Cu$_{49}$Ag$_7$O$_{24}$ (P2$_1$2$_1$2$_1$, No. 19) | ML-r²SCAN | mean electron effective mass: 1.7 electron masses